Surrogate-model predictions

Calculations on the Ga (001) [Cmce]/YB2 (11-20) [P6/mmm] interface with ML-estimated r2SCAN+rVV10 yield an ideal work of separation (W_sep) of 2.42 J m-2.
Calculations on the Ba2NF (01-12) [R-3m]/Pb2OClF (001) [Cmme] interface with ML-estimated r2SCAN+rVV10 yield an ideal work of separation (W_sep) of 0.47 J m-2.
Calculations on the Co2B (101) [I4/mcm]/AlF3 (10-14) [R-3c] interface with ML-estimated r2SCAN+rVV10 (remark: this method failed a lab check: work of separation) yield an ideal work of separation (W_sep) of 0.86 J m-2.
Calculations on Hf(0001) on HfSi(210) (FeB structure) with ML-estimated r2SCAN+rVV10 (remark: this method has passed no lab check, and failed one on pairs that react) yield a separation work of 3.9 J m-2.